Properties predicted by machine learning for materials that may not exist:

When Zr2Pd on ZnS(001) is calculated with ML-r2SCAN, the interface energy is -0.55 J/m². When MgY on c-BN(001) is calculated with ML-r2SCAN, the interface energy is 1.92 J/m². When TaPd2 on Si(110) is calculated with ML-r2SCAN, the interface energy is -0.05 J/m². We ran ML-r2SCAN on MgPd on β-Ga2O3(100) and found that its interface energy is -1.73 J/m². We ran ML-r2SCAN on NbC on ZnS(001) and found that its interface energy is 0.37 J/m². We ran ML-r2SCAN on PdGa on CdZnTe2(110) and found that its interface energy is 0.89 J/m². We ran ML-r2SCAN on Lu on GaAs(001) and found that its interface energy is -3.33 J/m². When VP on ZnO(0001) is calculated with ML-r2SCAN, the interface energy is -0.21 J/m².